Machine-learned estimates follow: all values approximate what the named method would give, and none is a calculation or measurement. Some random noise has been added.

For the relaxed separation energy per unit area for Sb(0001) on TaSi2(10-11) (C40 type) with O at 1.90 monolayer coverage trapped beneath the film (remark: not checked against measurements), the estimated DFT (r2SCAN) value is 0.0 J m⁻².
When the Sb(0001)/W2B(101) (CuAl2 type) interface after the addition of 2.33 ML of F (remark: this method has passed no lab check, and failed one on pairs that react) is treated with estimated r2SCAN+rVV10, the relaxed film-substrate work of separation is 0.4 J m⁻².
We consider the Au(001)/TiN(001) (rock salt type) interface with 6.2e14 H atoms per square centimetre (remark: not checked against measurements), for which the estimated DFT (r2SCAN) relaxed film-substrate work of separation is 0.6 J m⁻².
In estimated DFT (r2SCAN), the relaxed interfacial work of separation associated with a film of Cu(111) on CaO(001) (rock salt type) with 11.3 atoms/nm² of S at the interface (remark: not checked against measurements) is 0.48 J m⁻².
This section concerns Cd(0001) on HfC(001) (rock salt type) with a sheet density of 3.7e14 Cl atoms per cm² trapped beneath the film (remark: this method has passed no lab check, and failed one on pairs that react), whose relaxed separation work (lower of the values for leaving the impurity on the film or on the substrate) in estimated r2SCAN+rVV10 is about 1.04 J m⁻².
Estimated work of separation (relaxed, with the impurity staying on whichever surface gives the lower energy) for the Au(111)/TiN(110) (rock salt type) interface with 2.0 atoms of S per square nanometre (remark: this method has passed no lab check, and failed one on pairs that react) (estimated r2SCAN+rVV10): 1.2 J m⁻².
Going by estimated r2SCAN+rVV10, the work of separation for K(110) bonded to Si-terminated La2SiO5(010) (X1 oxyorthosilicate type) with Cl at an areal density of 11.3 nm^-2 in between (remark: this method failed a lab check: a work of adhesion's change between two substrates) should be 0.44 J m⁻².
For an interface holding Cl at a dose of 7.9e14 cm^-2 between La(111) and TaB(111) (CrB type) (remark: this method has passed no lab check, and failed one on pairs that react), the relaxed separation energy per unit area at the estimated r2SCAN+rVV10 level of theory is about 1.8 J m⁻².
System: Nb(110) on Ta2C(01-11) (anti-CdI2 type) with C at 0.92 monolayer coverage between them (remark: not checked against measurements); functional: estimated DFT (r2SCAN); work of separation after relaxation: 3.6 J m⁻².
For Mo-terminated Mo3Si(001) (A15 type) covered first with 4.9e14 Mn atoms per square centimetre and then with CoAl(110) (remark: this method has passed no lab check, and failed one on pairs that react), the relaxed work of separation (impurity left on the energetically preferred surface) at the estimated r2SCAN+rVV10 level of theory is 4.2 J m⁻².
If estimated DFT (r2SCAN) is used for a film of Cu(111) on HfO2(-111) (baddeleyite structure) with Cr at 6.9 atoms per nm² at the interface (remark: not checked against measurements), the resulting relaxed separation work (lower of the values for leaving the impurity on the film or on the substrate) is 1.3 J m⁻².
The value we adopt for the estimated r2SCAN+rVV10 relaxed work of separation (cost per unit area of detaching the film, with the impurity on the more favourable face) of the Sb(0001)/Zr-terminated ZrB2(0001) (aluminium diboride type) interface after the addition of Cr impurities at 1.1e15 cm⁻² (remark: this method has passed no lab check, and failed one on pairs that react) is 3.2 J m⁻².
Estimated DFT (r2SCAN) | the Bi(0001)/MgO(001) (rock salt type) boundary decorated with O at 3.8 atoms per nm² (remark: not checked against measurements) | relaxed adhesion energy (work per area to split the interface, minimized over which surface keeps the impurity) | 0.38 J m⁻²
Estimated DFT (r2SCAN) | the In(101)/RuSi(110) (caesium chloride type) interface with 1.27 ML of C (remark: not checked against measurements) | relaxed film-substrate work of separation | about 1.2 J m⁻²
For the relaxed interfacial work of separation of a film of Co(0001) on Ti-terminated Ti5Si3(0001) (Mn5Si3 type) with 10.5 atoms/nm² of N at the interface (remark: this method has passed no lab check, and failed one on pairs that react), estimated r2SCAN+rVV10 yields about 2.4 J m⁻².
